Estimated by a model fitted to DFT

With surrogate HSE06, we obtain for P on N's site next to interstitial Mn in wurtzite GaN (space group P63mc) a binding energy (positive if they attract) (P_N(0) + Mn_i(0) → P_N–Mn_i(0)) of 0.21 eV. Calculations on C on O's site next to F on O's site in wurtzite ZnO (space group P63mc) with ML-HSE06 yield a binding energy (positive if they attract) (between neutral defects) of 1.13 eV. Calculations on the B_C–In_C center in cubic C (space group Fd-3m) with ML-HSE06 yield a binding energy (positive if they attract) (Fermi level at the conduction band's bottom) of -2.6 eV. Calculations on the Mg_B–Li_i center in cubic BN (space group F-43m) with estimated HSE06 yield a binding energy (positive if they attract) (Mg_B(-1) + Li_i(+1) → Mg_B–Li_i(0)) of 1.48 eV. Calculations on the K_Al–Li_Al center in 2H-AlN with ML-predicted HSE06 yield a binding energy (positive if they attract) (K_Al(0) + Li_Al(-1) → K_Al–Li_Al(-1)) of 1.45 eV. Calculations on the Sn_Mo–Sn_Mo center in 2H-MoS2 with ML-estimated HSE06 yield a binding energy (positive if they attract) (Sn_Mo(-1) + Sn_Mo(0) → Sn_Mo–Sn_Mo(-1)) of 0.2 eV. Calculations on the Ag_Si–Bi_Si center in diamond cubic Si (space group Fd-3m) with ML-HSE06 yield a binding energy (positive if they attract) (between neutral defects) of 1.16 eV. With ML-estimated HSE06, we obtain for the Sb_Si–Fe_i center in hafnon (HfSiO4) a binding energy (positive if they attract) (Sb_Si(+1) + Fe_i(0) → Sb_Si–Fe_i(+1)) of 0.63 eV. With surrogate HSE06, we obtain for Ca on Si's site next to interstitial Na in α-quartz SiO2 (space group P3221) a binding energy (positive if they attract) (Ca_Si(0) + Na_i(+1) → Ca_Si–Na_i(+1)) of 1.09 eV. Calculations on the N_O–F_i center in cubic Y2O3 (space group Ia-3) with ML-estimated HSE06 yield a binding energy (positive if they attract) (N_O(+2) + F_i(-1) → N_O–F_i(+1)) of 1.67 eV. Calculations on the B_Hf–F_i center in monoclinic HfO2 with ML-predicted HSE06 yield a binding energy (positive if they attract) (B_Hf(0) + F_i(0) → B_Hf–F_i(0)) of 1.84 eV. Calculations on the O_Se–Si_Se center in zinc-blende ZnSe (space group F-43m) with estimated HSE06 yield a binding energy (positive if they attract) (Fermi level at mid-gap) of 0.23 eV.